Estimates from a network trained on simulations for real and hypothetical materials.

* KIrPdF<sub>6</sub> (space group P4<sub>2</sub>nm, No. 102): ML-DFT (r2SCAN) in-plane electron effective mass m*<sub>ab</sub> 21 m₀
* Tl<sub>3</sub>In<sub>5</sub>Se<sub>8</sub> (space group P422, No. 89): ML-r2SCAN+rVV10 in-plane electron effective mass m*<sub>ab</sub> 0.4 m₀
* Ag<sub>3</sub>BSe<sub>3</sub> (space group R-3c, No. 167): ML-DFT (r2SCAN) in-plane electron effective mass m*<sub>ab</sub> 0.25 m₀
* SrMg2Se2SO12 (space group I-4): ML-r2SCAN+U in-plane electron effective mass m*<sub>ab</sub> 0.6 m₀
* PbMn<sub>2</sub>F<sub>6</sub> (space group P-31m, No. 162): ML-r2SCAN+U in-plane electron effective mass m*<sub>ab</sub> 0.6 m₀
* HoBi<sub>2</sub>O<sub>4</sub>Cl (space group P4/mmm, No. 123): ML-DFT (r2SCAN) in-plane electron effective mass m*<sub>ab</sub> 0.24 m₀
* HPdRhO<sub>6</sub> (space group P312, No. 149): ML-DFT (r2SCAN) in-plane electron effective mass m*<sub>ab</sub> 2.7 m₀
* AcMg<sub>2</sub>H<sub>7</sub> (space group P4<sub>1</sub>2<sub>1</sub>2, No. 92): ML-DFT (r2SCAN) in-plane electron effective mass m*<sub>ab</sub> 1.3 m₀
* Ca<sub>3</sub>Ba<sub>3</sub>PdO<sub>8</sub> (space group R-3m, No. 166): ML-DFT (r2SCAN) in-plane electron effective mass m*<sub>ab</sub> 1.1 m₀
* Na2SrAg2As2 (space group R-3m): ML-r2SCAN+rVV10 in-plane electron effective mass m*<sub>ab</sub> 0.07 m₀
* Cs<sub>3</sub>Sb(AsO<sub>4</sub>)<sub>2</sub> (space group P-3m1, No. 164): ML-DFT (r2SCAN) in-plane electron effective mass m*<sub>ab</sub> 0.5 m₀
* K<sub>3</sub>Bi(AsO<sub>4</sub>)<sub>2</sub> (space group P-3m1, No. 164): ML-DFT (r2SCAN) in-plane electron effective mass m*<sub>ab</sub> 0.4 m₀
* Ca<sub>2</sub>Mn<sub>3</sub>O<sub>8</sub> (space group P4bm, No. 100): ML-r2SCAN+U in-plane electron effective mass m*<sub>ab</sub> 1.4 m₀
* Fr2HgCl2F2 (space group I4/mmm): ML-r2SCAN+rVV10 in-plane electron effective mass m*<sub>ab</sub> 0.6 m₀
* UBr2F (space group R3m): ML-r2SCAN+rVV10 in-plane electron effective mass m*<sub>ab</sub> 0.8 m₀
* Y<sub>3</sub>AuHfTe<sub>7</sub> (space group P6<sub>3</sub>, No. 173): ML-r2SCAN+rVV10 in-plane electron effective mass m*<sub>ab</sub> 1.0 m₀